Neural-network predictions for real and hypothetical materials:

Im-3m Ta(110) contact to P63mc BeO(10-10)
functional: ML-r2SCAN+rVV10 with HSE06 band edges
remark: this method failed a lab check
electron barrier: 4.75 eV

P4/mmm FePd(100) contact to P31c Si3N4(10-10)
functional: ML-r2SCAN+rVV10 with HSE06 band edges
remark: this method failed a lab check
electron barrier: 3.99 eV

Pm-3m ScAl3(110) contact to R-3m Bi2Te3(0001)
functional: ML-r2SCAN+rVV10 with HSE06 band edges
remark: this method failed a lab check
electron barrier: -0.75 eV

P63mc MoN(10-10) contact to Fm-3m ThO2(111), lattice match 2
functional: ML-r2SCAN+rVV10 with HSE06 band edges
remark: this method failed a lab check
electron barrier: 2.09 eV

Fm-3m Pt(110) contact to R-3m Bi2GeTe4(0001)
functional: ML-r2SCAN+rVV10 with HSE06 band edges
remark: this method failed a lab check
electron barrier: -0.14 eV

Fm-3m Au(100) contact to I-42m Cu2HgSiTe4(110), lattice match 3
functional: ML-r2SCAN+rVV10 with HSE06 band edges
remark: this method failed a lab check
electron barrier: 0.37 eV

Pm-3m TbHg(110) contact to P3221 SiO2(10-10)
functional: ML-r2SCAN+rVV10 with HSE06 band edges
remark: this method failed a lab check; 4f levels left out
electron barrier: 3.06 eV

Fm-3m Ir(100) contact to F-43m GaP(100)
functional: ML-r2SCAN+rVV10 with HSE06 band edges
remark: this method failed a lab check
electron barrier: 1.62 eV

Pmmn CuTe(001) on F-43m GaAs(100)
functional: ML-r2SCAN+rVV10 with HSE06 band edges
remark: this method failed a lab check
electron barrier: 1.40 eV

P-6m2 TaN(11-20) contact to R-3m B6As(10-11)
functional: ML-r2SCAN+rVV10 with HSE06 band edges
remark: this method failed a lab check
electron barrier: 1.48 eV

P6/mmm HfB2(0001) on P-4m2 CdZnTe2(001) [zincblende (100)]
functional: ML-r2SCAN+rVV10 with HSE06 band edges
remark: this method failed a lab check
electron barrier: 0.55 eV

P63/mmc Mg(10-11) contact to 4H SiC(10-10)
functional: ML-r2SCAN+rVV10 with HSE06 band edges
remark: this method failed a lab check
electron barrier: 1.76 eV

Fm-3m Au(111) contact to Fm-3m UN2(111)
functional: ML-r2SCAN+rVV10 with HSE06 band edges
remark: this method failed a lab check
electron barrier: 0.23 eV

Cmcm VB(010) contact to Fm-3m MgO(100), lattice match 2
functional: ML-r2SCAN+rVV10 with HSE06 band edges
remark: this method failed a lab check
electron barrier: 2.03 eV

Pm-3m VTc(111) on F-43m AlP(110)
functional: ML-r2SCAN+rVV10 with HSE06 band edges
remark: this method failed a lab check
electron barrier: 0.70 eV

Pmmn CuTe(001) contact to Pmn21 Cu2MgSiS4(110)
functional: ML-r2SCAN+rVV10 with HSE06 band edges
remark: this method failed a lab check
electron barrier: 2.30 eV

I4/m Ti4O5(101) contact to I-42m Cu2CdGeTe4(110)
functional: ML-r2SCAN+rVV10 with HSE06 band edges
remark: this method failed a lab check
electron barrier: 0.24 eV

Fm-3m Al(100) contact to Cmme Pb2OClF(001), lattice match 4
functional: ML-r2SCAN+rVV10 with HSE06 band edges
remark: this method failed a lab check
electron barrier: 0.36 eV

Pm-3m ScPd3(100) contact to Cmce BaSiN2(010)
functional: ML-r2SCAN+rVV10 with HSE06 band edges
remark: this method failed a lab check
electron barrier: 3.18 eV

Fddd TiGe2(111) contact to F-43m ZnS(100)
functional: ML-r2SCAN+rVV10 with HSE06 band edges
remark: this method failed a lab check
electron barrier: 1.89 eV

Fm-3m Pt(111) on I-42m Ag2ZnSnS4(103)
functional: ML-r2SCAN+rVV10 with HSE06 band edges
remark: this method failed a lab check
electron barrier: 0.51 eV

Pm-3m LaZn(110) contact to Pnma TlF3(010)
functional: ML-r2SCAN+rVV10 with HSE06 band edges
remark: this method failed a lab check
electron barrier: -0.73 eV

P63/mmc Mg(10-11) contact to Pnma YScO3(110)
functional: ML-r2SCAN+rVV10 with HSE06 band edges
remark: this method failed a lab check
electron barrier: 1.97 eV

P63/mmc NbSe2(0001) contact to R-3c InF3(10-14), lattice match 2
functional: ML-r2SCAN+rVV10 with HSE06 band edges
remark: this method failed a lab check
electron barrier: 1.64 eV

Fd-3m LaRh2(110) contact to Ia-3 Lu2O3(110)
functional: ML-r2SCAN+rVV10 with HSE06 band edges
remark: this method failed a lab check
electron barrier: 1.68 eV

Fm-3m Ag(100) contact to Pmn21 AgCd2GaS4(100)
functional: ML-r2SCAN+rVV10 with HSE06 band edges
remark: this method failed a lab check
electron barrier: 0.72 eV

P4/mbm Mo3B2(100) contact to P63mc AlN(11-20)
functional: ML-r2SCAN+rVV10 with HSE06 band edges
remark: this method failed a lab check
electron barrier: 2.60 eV

Fm-3m NbC(100) on P63/mmc WSe2(0001)
functional: ML-r2SCAN+rVV10 with HSE06 band edges
remark: this method failed a lab check
electron barrier: 0.30 eV

Fm-3m TiC(100) on P-4m2 InGaAs2(001) [zincblende (100)]
functional: ML-r2SCAN+rVV10 with HSE06 band edges
remark: this method failed a lab check
electron barrier: 0.36 eV

P63/mmc AuSn(10-11) on I4/mmm Ba2SnO4(001)
functional: ML-r2SCAN+rVV10 with HSE06 band edges
remark: this method failed a lab check
electron barrier: 1.51 eV

P213 RhSi(100) contact to C2/c ZnSiO3(100)
functional: ML-r2SCAN+rVV10 with HSE06 band edges
remark: this method failed a lab check
electron barrier: 2.11 eV

P63/mmc Ti(0001) on Fm-3m CaS(100)
functional: ML-r2SCAN+rVV10 with HSE06 band edges
remark: this method failed a lab check
electron barrier: 0.16 eV